Estimates from a network trained on simulations (not simulated directly)

Calculations on HfIrCuZn in F-43m with ML-DFT (r2SCAN) yield a real dielectric function ε1(633 nm) of 1.1. Calculations on the Yb-Mg-Ga-W compound Yb₆Mg₂Ga₅W₅₁ in Fmm2 with ML-DFT (r2SCAN) yield a real dielectric function ε1(633 nm) of 3.4. Calculations on the Zr-In compound Zr₂In₃ in P4/m with ML-DFT (r2SCAN) yield a real dielectric function ε1(633 nm) of 4.6. With ML-r2SCAN+rVV10, we obtain for Ga4BSb3Te10 in P-3m1 a real dielectric function ε1(633 nm) of 11.0. With ML-DFT (r2SCAN), we obtain for YMn2Si in R3m a real dielectric function ε1(633 nm) of 4.3. With ML-DFT (r2SCAN), we obtain for the Mg-Pd-Al compound MgPd₆Al in P4/mmm a real dielectric function ε1(633 nm) of -3.8. With ML-DFT (r2SCAN), we obtain for Mg5NiPt6 in Immm a real dielectric function ε1(633 nm) of -8.2. With ML-DFT (r2SCAN), we obtain for AlPtGe in Pnma a real dielectric function ε1(633 nm) of -4.6. With ML-DFT (r2SCAN), we obtain for Ti4CuHf3 in P4mm a real dielectric function ε1(633 nm) of -4.9. With ML-DFT (r2SCAN), we obtain for the Mg-Pd-Hg compound Mg₄PdHg in I422 a real dielectric function ε1(633 nm) of -18.9. Calculations on the Pd-Bi-Zn compound Pd₂Bi₃Zn₄ in P3̄m1 with ML-DFT (r2SCAN) yield a real dielectric function ε1(633 nm) of -10.6. With ML-DFT (r2SCAN), we obtain for Sr2Au4GeP3 in I4mm a real dielectric function ε1(633 nm) of 6.0. With ML-DFT (r2SCAN), we obtain for the Y-Zn-Ga compound Y₇Zn₅Ga₃ in C2/m a real dielectric function ε1(633 nm) of -0.8. Calculations on AlNbTi₂As₂CN in Cmm2 with ML-DFT (r2SCAN) yield a real dielectric function ε1(633 nm) of 7.4. Calculations on the Zr-Sc-Mn-Pd compound ZrScMn₇Pd₅ in I4/mmm with ML-DFT (r2SCAN) yield a real dielectric function ε1(633 nm) of -1.3. With ML-DFT (r2SCAN), we obtain for Bi₂V₂YTe₆O in P1 a real dielectric function ε1(633 nm) of 12.1.